{"compound": "bilayer MoFeTeO6", "method": "ML-r2SCAN+rVV10", "remark": "this method failed a lab check", "work of separation [J m-2]": 0.532}
{"compound": "YScC", "space_group": "P21/m", "system": "(110) surface", "method": "ML-DFT (r2SCAN)", "surface energy σ [J m-2]": 1.13}
{"compound": "hexagonal Pd3Rh(10-11) slab", "space_group": "P63/mmc", "method": "ML-r2SCAN+rVV10", "surface energy σ [J m-2]": 2.14}
{"compound": "RuIrSb2Te2", "space_group": "P21/c", "method": "ML-DFT (r2SCAN)", "average electron effective mass [mₑ]": 1.33}
{"compound": "C4H6BF4LiO2", "space_group": "P212121", "method": "ML-hybrid DFT (HSE06)", "predicted band gap [eV]": 7.68}
{"compound": "amorphous SiTiOx (Si:Ti = 76:24)", "method": "ML-r2SCAN+rVV10", "remark": "a learned potential made the glass", "E_form [eV atom⁻¹]": -3.03}
{"compound": "CsHgGaTe3", "space_group": "C2/c", "method": "ML-r2SCAN+rVV10", "average electron effective mass [mₑ]": 0.31}
{"compound": "amorphous Ge0.53Pb0.47O1.53", "method": "ML-r2SCAN+rVV10", "remark": "a learned potential made the glass", "volumetric mass density [g/cm3]": 6.36}